crystal, theory, σ_abs/V for a small spherical nanoparticle in water at λ = 400–700 nm [μm²/μm³]
Mn2Ta Laves phase, ML-r2SCAN meta-GGA, 11.0